Properties predicted by machine learning for known or invented materials (not first-principles results).

| Compound | Symmetry | Functional | Estimated energy band gap [eV] |
|---|---|---|---|
| TaKCs<sub>2</sub>Po<sub>4</sub> | I-42m, tetragonal | ML-HSE06 | 1.70 |
| Sn<sub>4</sub>SbSe<sub>3</sub> | I4/mmm, tetragonal | ML-HSE06 | 0.00 |
| tungsten niobium oxide (WNb<sub>2</sub>O<sub>7</sub>) | Pnnm, orthorhombic | ML-HSE06 | 0.25 |
| Y4CuAl3O12 | C2/c | ML-HSE06 | 2.36 |